Properties predicted by machine learning for materials that may not exist:

| formula | method | remark | result |
|---|---|---|---|
| interface of In0.0625Al0.1875Ga0.75As with Al0.5Ga0.5As0.8125Sb0.1875, pseudomorphic on In0.375Al0.625As(001) | ML-HSE06 with spin–orbit coupling | this method failed a lab check | Ec(Al0.5Ga0.5As0.8125Sb0.1875) - Ec(In0.0625Al0.1875Ga0.75As) 0.41 eV |
| interface of AlxGa1−xN (x = 0.8125) with MgxZn1−xO (x = 0.3125), pseudomorphic on GaN(0001) | ML-HSE06 with spin–orbit coupling | this method failed a lab check | Ec(Mg0.3125Zn0.6875O) - Ec(Al0.8125Ga0.1875N) -0.99 eV |
| interface of In0.25Ga0.75As0.0625P0.9375 with aluminum phosphide, pseudomorphic on GaAs(110) | ML-HSE06 with spin–orbit coupling | this method failed a lab check | Ec(AlP) - Ec(In0.25Ga0.75As0.0625P0.9375) -0.37 eV |
| interface of InAs1−xSbx (x = 0.125) with cadmium selenide, pseudomorphic on InP(001) | ML-HSE06 with spin–orbit coupling | this method failed a lab check | Ec(CdSe) - Ec(InAs0.875Sb0.125) 0.14 eV |
| GaAs0.8125Sb0.1875/In0.0625Al0.9375As0.125P0.875 on GaAs(001) | ML-HSE06 with spin–orbit coupling | this method failed a lab check | Ec(In0.0625Al0.9375As0.125P0.875) - Ec(GaAs0.8125Sb0.1875) -0.23 eV |
| interface of gallium antimonide with In0.3125Al0.6875As0.5Sb0.5, pseudomorphic on GaAs(001) | ML-HSE06 with spin–orbit coupling | this method failed a lab check | Ec(In0.3125Al0.6875As0.5Sb0.5) - Ec(GaSb) -0.09 eV |
| interface of InxGa1−xAs (x = 0.625) with AlAs1−xSbx (x = 0.125), pseudomorphic on In0.75Al0.25As(001) | ML-HSE06 with spin–orbit coupling | this method failed a lab check | Ec(AlAs0.875Sb0.125) - Ec(In0.625Ga0.375As) 0.77 eV |
| interface of Si1−xGex (x = 0.1875) with Si1−xGex (x = 0.4375), pseudomorphic on Ge(001) | ML-HSE06 with spin–orbit coupling | this method failed a lab check | Ec(Si0.5625Ge0.4375) - Ec(Si0.8125Ge0.1875) 0.23 eV |
| interface of InxGa1−xAs (x = 0.1875) with AlxGa1−xAs (x = 0.6875), pseudomorphic on Ge(110) | ML-HSE06 with spin–orbit coupling | this method failed a lab check | Ec(Al0.6875Ga0.3125As) - Ec(In0.1875Ga0.8125As) 0.40 eV |
| interface of magnesium sulfide with AlxGa1−xAs (x = 0.1875), pseudomorphic on GaAs(110) | ML-HSE06 with spin–orbit coupling | this method failed a lab check | Ec(Al0.1875Ga0.8125As) - Ec(MgS) -0.35 eV |
| interface of In0.125Ga0.875As0.8125Sb0.1875 with InxGa1−xAs (x = 0.5), pseudomorphic on GaAs(001) | ML-HSE06 with spin–orbit coupling | this method failed a lab check | Ec(In0.5Ga0.5As) - Ec(In0.125Ga0.875As0.8125Sb0.1875) -0.24 eV |
| interface of indium antimonide with In0.9375Al0.0625As0.3125P0.6875, pseudomorphic on InP(001) | ML-HSE06 with spin–orbit coupling | this method failed a lab check | Ec(In0.9375Al0.0625As0.3125P0.6875) - Ec(InSb) -0.14 eV |